Estimates, from a fitted model

Cu4 Na1 P2 (R-3m)'s room-temperature ML-estimated total thermal conductivity is 6.7 W/m·K.
LaAl0.9Si1.1 has an ML-estimated thermal conductivity of 3.73 W/(m K) at room temperature.